Estimated by a model fitted to DFT

{"formula": "polar orthorhombic hafnium oxide", "sg": "Pca21", "case": "B_Hf–Ag_Hf complex", "xc": "estimated HSE", "binding energy (positive if they attract) (Ag_Hf(-1) + B_Hf(0) → Ag_Hf–B_Hf(-1)) [eV]": 1.31}
{"formula": "c-boron nitride", "case": "Li_i–Li_i complex", "xc": "surrogate HSE", "remark": "shallow levels aren't counted", "transition level above valence band (+2/0) [eV]": 4.17}
{"formula": "cubic indium oxide", "sg": "Ia-3", "case": "interstitial hydrogen diffusion, bixbyite, q=-1", "xc": "ML-predicted r²SCAN", "migration barrier [eV]": 1.41}
{"formula": "tetragonal strontium titanate", "case": "Sn_Ti–In_Sr complex", "xc": "ML-HSE", "remark": "shallow levels aren't counted", "transition level above valence band (+1/0) [eV]": 3.38}
{"formula": "zinc-blende InP", "sg": "F-43m", "case": "Ti on In's site next to a vacancy of In", "xc": "ML-HSE", "binding energy (positive if they attract) (Ti_In(+1) + v_In(-2) → Ti_In–v_In(-1)) [eV]": 0.81}
{"formula": "cubic aluminum arsenide", "sg": "F-43m", "case": "migration of the O_As–V_As pair, zinc-blende, q=-2", "xc": "ML-estimated r²SCAN", "migration barrier [eV]": 2.82}
{"formula": "β-gallium oxide", "case": "Cu_Ga–Cl_O complex", "xc": "surrogate HSE", "remark": "shallow levels aren't counted", "transition level above valence band (0/-1) [eV]": 2.38}
{"formula": "m-zirconia", "case": "Nb_Zr–Be_Zr complex", "xc": "ML-HSE", "binding energy (positive if they attract) (Be_Zr(-2) + Nb_Zr(0) → Be_Zr–Nb_Zr(-2)) [eV]": 0.18}
{"formula": "cubic scandium oxide", "sg": "Ia-3", "case": "Zn_Sc–N_O complex", "xc": "surrogate HSE", "binding energy (positive if they attract) (between neutral defects) [eV]": 1.91}
{"formula": "Y2O3", "sg": "Ia-3", "case": "B migration by the interstitial mechanism, bixbyite, charge -1", "xc": "surrogate r²SCAN", "migration barrier [eV]": 1.54}
{"formula": "monoclinic ordered Hf0.5Zr0.5O2", "sg": "Pc", "case": "La_Hf–K_Zr complex, an ordered alloy", "xc": "ML-HSE", "binding energy (positive if they attract) (K_Zr(+1) + La_Hf(-1) → K_Zr–La_Hf(0)) [eV]": 0.41}
{"formula": "zinc-blende Si0.5Ge0.5", "case": "Li_i–V_Ge complex, an ordered alloy", "xc": "ML-HSE", "remark": "shallow levels aren't counted", "transition level above valence band (+1/0) [eV]": 0.09}
{"formula": "cubic aluminum", "sg": "Fm-3m", "case": "migration of the Fe_Al–V_Al pair, fcc", "xc": "ML-estimated r²SCAN", "migration barrier [eV]": 1.05}
{"formula": "cuprite cuprous oxide", "case": "Mn_i–Mn_i complex", "xc": "ML-predicted HSE", "binding energy (positive if they attract) (Mn_i(0) + Mn_i(0) → Mn_i–Mn_i(0)) [eV]": 0.94}
{"formula": "zircon-type ZrSiO4", "case": "Y_Si–Be_Si complex", "xc": "ML-predicted HSE", "binding energy (positive if they attract) (Fermi level at mid-gap) [eV]": -0.48}
{"formula": "4H-silicon carbide", "case": "F_i–B_C complex", "xc": "surrogate HSE", "binding energy (positive if they attract) (B_C(0) + F_i(+1) → B_C–F_i(+1)) [eV]": 2.17}
{"formula": "cubic gallium arsenide", "case": "W_Ga–Ba_Ga complex", "xc": "estimated HSE", "remark": "shallow levels aren't counted", "transition level above valence band (0/-1) [eV]": 1.25}
{"formula": "fluorite calcium fluoride", "case": "K_i–Nb_Ca complex", "xc": "ML-predicted HSE", "binding energy (positive if they attract) (Nb_Ca(0) + K_i(+1) → Nb_Ca–K_i(+1)) [eV]": 0.41}
{"formula": "InGaZnO4", "sg": "P2/m", "case": "K on Zn's site next to Sn on Zn's site, an ordered alloy", "xc": "ML-HSE", "binding energy (positive if they attract) (between neutral defects) [eV]": 3.02}
{"formula": "2H-WSe2", "sg": "P63/mmc", "case": "P on Se's site next to Ti on W's site", "xc": "surrogate HSE", "remark": "shallow levels aren't counted", "transition level above valence band (-1/-2) [eV]": 0.74}
{"formula": "rutile (titanium dioxide)", "case": "Ba_Ti–As_O complex", "xc": "ML-HSE", "binding energy (positive if they attract) (As_O(+5) + Ba_Ti(-2) → As_O–Ba_Ti(+3)) [eV]": 1.28}
{"formula": "fluorite CeO2", "case": "Mn on Ce's site next to Si on Ce's site", "xc": "estimated HSE", "binding energy (positive if they attract) (Mn_Ce(+1) + Si_Ce(+1) → Mn_Ce–Si_Ce(+2)) [eV]": 0.41}
{"formula": "2H-WS2", "sg": "P63/mmc", "case": "As on W's site next to Ta on W's site", "xc": "ML-HSE", "binding energy (positive if they attract) (As_W(-1) + Ta_W(-1) → As_W–Ta_W(-2)) [eV]": -0.51}
{"formula": "α-tin monoxide", "case": "Ti_Sn–Fe_Sn complex", "xc": "ML-estimated HSE", "remark": "shallow levels aren't counted", "transition level above valence band (+1/0) [eV]": 0.37}
{"formula": "cubic cadmium telluride", "sg": "F-43m", "case": "migration of the S_Te–V_Te pair, zinc-blende, q=+2", "xc": "surrogate r²SCAN", "migration barrier [eV]": 1.15}
{"formula": "rhombohedral lithium tantalate", "sg": "R3c", "case": "interstitial argon diffusion, rhombohedral, q=0", "xc": "ML-HSE", "migration barrier [eV]": 0.96}
{"formula": "w-aluminum nitride", "case": "Mn_i–Zr_Al complex", "xc": "ML-estimated HSE", "remark": "shallow levels aren't counted", "transition level above valence band (0/-1) [eV]": 5.04}
{"formula": "bromellite (beryllium oxide)", "case": "V_O–Ga_Be complex", "xc": "ML-estimated HSE", "remark": "shallow levels aren't counted", "transition level below conduction band (-1/-2) [eV]": 1.57}
{"formula": "α-alumina", "case": "Te_O–Sn_Al complex", "xc": "ML-HSE", "binding energy (positive if they attract) (Fermi level at the conduction band's bottom) [eV]": 0.77}
{"formula": "cubic YAG", "sg": "Ia-3d", "case": "interstitial tungsten diffusion, garnet, q=+2", "xc": "estimated r²SCAN", "migration barrier [eV]": 1.41}
{"formula": "zinc-blende gallium phosphide", "case": "H_i–Y_Ga complex", "xc": "surrogate HSE", "binding energy (positive if they attract) (Y_Ga(0) + H_i(-1) → Y_Ga–H_i(-1)) [eV]": 0.37}
{"formula": "cubic silicon", "sg": "Fd-3m", "case": "migration of the Sc_Si–V_Si pair, diamond-cubic, q=+1", "xc": "ML-estimated r²SCAN", "migration barrier [eV]": 1.93}